crystal	space group	functional	maximum squared thickness-shear coupling factor [%]
IrSbSe	P213	ML-r²SCAN	0.0